# Output of a DFT surrogate for possibly hypothetical materials

With ML-r²SCAN, we obtain for the S_Ge–Ge_S double antisite in tetragonal Ca2 Ge4 Mg3 S1 in #115 (charge: 0) an antisite pair formation energy (nearby sites) of 0.88 eV. Calculations on a GaSb/In0.75Al0.25As0.75Sb0.25 heterostructure, pseudomorphic on InP(001) with ML-HSE06 + SOC (remark: this method failed a lab check) yield a barrier height for electrons going from GaSb to In0.75Al0.25As0.75Sb0.25 of -0.65 eV. With ML-r²SCAN+rVV10, we obtain for the monoclinic Ag2 Ni4 Pt3 (13-1) surface in #12 a vacuum work function of 4.98 eV. With ML-r²SCAN, we obtain for triclinic O32 Si8 Sn1 Zn15 in #1 a conduction-band effective mass of 0.75 m0. Calculations on tetragonal Ca1 Hf2 Pd9 in #123 with ML-r²SCAN yield a B_0 of 158 GPa. Calculations on melt-quenched amorphous Te-Si-Se (21 at.% Si and 18 at.% Se, balance Te) with ML-r²SCAN+D3 (remark: a learned potential made the glass) yield a per-atom formation energy of -0.05 eV atom⁻¹. Calculations on monoclinic O10 V2 W3 in #14 with ML-r²SCAN yield a hole effective mass of 3.18 m0. With ML-r²SCAN+rVV10, we obtain for CuZn (110)/Ca-terminated CaTiO3 (010) (remark: this method failed a lab check) a work of separation of 0.89 J/m². With ML-r²SCAN, we obtain for NbFe3Co8Si4 in R-3m an estimated band-gap energy of 0.00 eV. Calculations on amorphous Ta41Ga27As17Zr15 oxide with ML-r²SCAN+rVV10 (remark: a learned potential made the glass) yield an energy of formation ΔE_f of -2.64 eV atom⁻¹. Calculations on monoclinic K4 S3 Se3 Te2 Tl4 in #5 with ML-r²SCAN+rVV10 yield a formation enthalpy of -0.74 eV atom⁻¹. With ML-r²SCAN+rVV10 with HSE06 band edges, we obtain for P63mc CdBr2(0001) [4H polytype] on R-3m Al4C3(0001) a barrier height for holes going from CdBr2 to Al4C3 of -3.23 eV. Calculations on an IrGe/AlGaN2 (10-10) Schottky junction with ML-r²SCAN yield an interface energy of 1.81 J/m². Calculations on cubic Al1 Co7 in #225 with ML-r²SCAN yield an estimated band-gap energy of 0.00 eV. Calculations on Na3GaO3 in I4122 with ML-r²SCAN (remark: without LO-TO splitting) yield a highest phonon wavenumber at q = 0 (without LO–TO splitting) of 670 cm^-1. Calculations on a Cu (110) contact to 1L-HfSe2 with ML-r²SCAN+rVV10 yield a rigid work of separation of 1.00 J/m². With ML-r²SCAN+rVV10, we obtain for the rhombohedral Hg1 Se1 Ti2 (10-14) surface in #166 a surface formation energy of 0.92 J/m². Calculations on Al as a dilute alloying solute in fcc Pt with ML-r²SCAN yield a ΔH_sol (elemental solute reference) of -2.96 eV. With ML-r²SCAN, we obtain for Ir and Ti on each other's sites in Ti3IrSe6 in R-3 (charge: 0) an antisite pair formation energy (nearby sites) of 1.35 eV. Calculations on a neutral vacancy on the N sublattice (v(N)) in triclinic N4 Ti3 V1 in #1 (in the nitrogen-rich limit) with ML-r²SCAN yield an E_f of 2.72 eV. Calculations on the (150) surface of AgCr3O9 in C2221 with ML-r²SCAN yield a vacuum work function of 6.75 eV. Calculations on La and Mn on each other's sites in LaMnSbO5 in P-1 (charge: 0) with ML-r²SCAN+U yield an antisite pair formation energy (nearby sites) of 1.14 eV. With ML-r²SCAN, we obtain for the cubic B3 O6 Si1 (110) surface in #206 a surface formation energy of 0.15 J/m². With ML-r²SCAN+rVV10 with HSE06 band edges, we obtain for a film of cubic Rb2Se (110) on cubic Cs2PtCl6 (110), fit 2 a barrier height for holes going from Rb2Se to Cs2PtCl6 of 2.26 eV.